Surrogate-model predictions

estimated HSE06 predicts that the Al_Zn-Mg_Ga pair in crystalline InGaZnO4, with Ga and Zn ordered in rows has a pair binding energy for a Fermi level at the valence band's top of 0.02 eV.

ML-HSE06 gives B on Si's site next to Y on Si's site in Si2N2O (Cmc21) a binding energy when E_F lies at the conduction band's bottom of -0.36 eV.

ML-predicted HSE06 predicts that Y at a Si site beside a P_Si substitution in α-quartz SiO2 has a binding energy (positive if they attract) (P_Si(+1) + Y_Si(+1) → P_Si–Y_Si(+2)) of 0.11 eV.

surrogate HSE06 predicts that the Te-on-O substitution in the first coordination shell of the H_i defect in o-HfO2 (Pca21) has a binding energy for Te_O(+6) + H_i(+1) → Te_O–H_i(+7) of -0.66 eV.

ML-estimated HSE06 gives the first-neighbour pair formed by H at an interstitial site and one Sn atom in place of a host Al atom in α-Al2O3 a binding energy of the -2 complex of 0.3 eV.

surrogate HSE06 gives the Si_Ga-Y_Ga complex in wurtzite GaN a fixed-charge binding energy (q = +1) of 0.14 eV.

ML-predicted HSE06 gives the Si_B substitutional defect immediately neighbouring S on the As sublattice in cubic BAs (F-43m) a complex binding energy, S_As(+1) + Si_B(+1) → S_As–Si_B(+2) of -0.53 eV.

estimated HSE06 gives a complex of I on the N site and S in place of one N atom in wurtzite AlN (P63mc) an association energy for I_N(0) + S_N(0) → I_N–S_N(0) of 0.25 eV.

surrogate HSE06 predicts that a nearest-neighbor pair of Ni replacing an In atom and a Ca atom occupying an In site in bixbyite In2O3 has a binding energy of the neutral pair of 0.93 eV.

ML-predicted HSE06 predicts that the nearest-neighbour pair of the F_i defect and one Sn atom in place of a host Zn atom in wurtzite ZnO (P63mc) has a binding energy of the neutral pair of 2.91 eV.

ML-HSE06 predicts that Nb at a site normally held by Zr paired with Cl at a site normally held by O at nearest-neighbour distance in monoclinic ZrO2 has a binding energy (positive if they attract) (Cl_O(-1) + Nb_Zr(-1) → Cl_O–Nb_Zr(-2)) of 0.53 eV.

surrogate HSE06 gives the Au_Si-Mg_Si pair in silicon a binding energy of the complex formed via Au_Si(0) + Mg_Si(-1) → Au_Si–Mg_Si(-1) of 1.98 eV.

estimated HSE06 gives substitutional Re on the Mo site in the first coordination shell of Ga occupying one Mo site in 2H-MoS2 a charge-conserving binding energy for Ga_Mo(-2) + Re_Mo(0) → Ga_Mo–Re_Mo(-2) of 1 eV.

estimated HSE06 predicts that the La_Zr-Sc_Hf complex in HfZrO4 (Pc) (an ordered alloy) has a binding energy (positive if they attract) (La_Zr(-1) + Sc_Hf(-1) → La_Zr–Sc_Hf(-2)) of -0.1 eV.

surrogate HSE06 gives a nearest-neighbor pair of antimony in place of one germanium atom and nickel substituting for germanium in zinc-blende SiGe (F-43m) (an ordered alloy) a E_B (neutral) of 0.97 eV.

surrogate HSE06 gives a complex of Al at a W site and Sb in place of one W atom in 2H-WS2 (P63/mmc) a binding energy (positive if they attract) (between neutral defects) of -0.09 eV.